Estimates from a network trained on simulations for possibly hypothetical materials.

We ran ML-r²SCAN on YCo2In7 (I4/mmm) and found that its Young's modulus is 104 GPa. When Pb$_2$NiF$_6$ (C2/m) is calculated with ML-r2SCAN+U, the Young's modulus is 68 GPa. We ran ML-r²SCAN on CuTiO$_3$ (R32) and found that its Young's modulus is 197 GPa. We ran ML-r2SCAN+U on In$_2$W$_3$O$_{12}$ (Pc) and found that its Young's modulus is 78 GPa. When ordered W$_{0.625}$Mo$_{0.375}$ (P4/mmm) is calculated with ML-r²SCAN, the Young's modulus is 385 GPa. We ran ML-r²SCAN on Sc$_3$Pd$_4$Al (I4/mmm) and found that its Young's modulus is 105 GPa. We ran ML-r2SCAN+U on Li5Mn3Sb2O10 (P1) and found that its Young's modulus is 127 GPa. When ScRh$_5$Al$_4$ (P4/mmm) is calculated with ML-r²SCAN, the Young's modulus is 247 GPa. When Ba$_{23}$Si$_{10}$HgO$_{42}$ (P$\bar{1}$) is calculated with ML-r²SCAN, the Young's modulus is 88 GPa. We ran ML-r2SCAN+rVV10 on Li2BaAu3 (Cmcm) and found that its Young's modulus is 48.1 GPa. We ran ML-r²SCAN on Sc$_2$Fe$_3$Ge$_4$ (Cmcm) and found that its Young's modulus is 175 GPa. When Ca$_2$LaCr$_3$B$_{12}$ (P6/mmm) is calculated with ML-r²SCAN, the Young's modulus is 389 GPa. We ran ML-r²SCAN on Cs$_5$Cu$_9$Ag$_6$Te$_9$O$_6$ (C2) and found that its Young's modulus is 33.7 GPa. We ran ML-r2SCAN+rVV10 on KTlS$_3$ (Cm) and found that its Young's modulus is 22.8 GPa. We ran ML-r2SCAN+rVV10 on PdGeSe4 (P2/m) and found that its Young's modulus is 63 GPa. When S4Br2 (P-3) is calculated with ML-r2SCAN+rVV10, the Young's modulus is 18.1 GPa.